Machine-learning estimates, not calculations

surrogate r2SCAN+rVV10 gives HfSiO4(101) with a Ta3B2(110) overlayer (remark: this method failed a lab check: work of separation) a work of separation (WoS) of 2.4 J/m^2.
surrogate r2SCAN+rVV10 gives CdP2(100) with a TiAl3(112) overlayer (remark: this method failed a lab check: work of separation) a work of separation (WoS) of 1.6 J/m^2.
surrogate r2SCAN+rVV10 predicts that BaAgSb(10-10) with a V(110) overlayer (remark: this method failed a lab check: work of separation) has a work of separation (WoS) of 1.6 J/m^2.
surrogate r2SCAN+rVV10 predicts that I4/mmm ZrAl3(001) on Pm-3m LaPd3(100) has a work of separation (WoS) of 5 J/m^2.
surrogate r2SCAN+rVV10 predicts that Mo3Ga(110) with a NiSi(001) overlayer has a work of separation (WoS) of 5.2 J/m^2.
surrogate r2SCAN+rVV10 gives tetragonal GeO2(100) with a TaC(100) overlayer (remark: this method failed a lab check: work of separation) a work of separation (WoS) of 1.7 J/m^2.
surrogate r2SCAN+rVV10 gives RbHoSe2(11-20) with a Pt3Te4(0001) overlayer (remark: this method failed a lab check: work of separation) a work of separation (WoS) of 0.5 J/m^2.
surrogate r2SCAN+rVV10 gives R-3m PtCoO2(0001) on Im-3m Fe(111) a work of separation (WoS) of 5.3 J/m^2.
surrogate r2SCAN+rVV10 gives FePd(101) with a TaSi2(10-11) overlayer a work of separation (WoS) of 3.6 J/m^2.
surrogate r2SCAN+rVV10 gives Pbam Ru5Si3(010) on Pnma NdBO3(100) (remark: this method failed a lab check: work of separation) a work of separation (WoS) of 1.5 J/m^2.
surrogate r2SCAN+rVV10 gives La2O2S(0001) with a CsF(100) overlayer a work of separation (WoS) of 0.4 J/m^2.
surrogate r2SCAN+rVV10 predicts that Pm-3m BaZrO3(100) on Pnnm RuP2(101) has a work of separation (WoS) of 1.6 J/m^2.
surrogate r2SCAN+rVV10 gives NaAlF4(010) with a SnO(001) overlayer a work of separation (WoS) of 0.2 J/m^2.
surrogate r2SCAN+rVV10 predicts that Fm-3m PtIn2(111) on F-43m GaAs(110) (remark: this method failed a lab check: work of separation) has a work of separation (WoS) of 0.9 J/m^2.
surrogate r2SCAN+rVV10 gives Sr(10-11) with a V2AlC(0001) overlayer a work of separation (WoS) of 2 J/m^2.
surrogate r2SCAN+rVV10 predicts that NdGa2(10-11) with a PrB6(111) overlayer has a work of separation (WoS) of 1.7 J/m^2.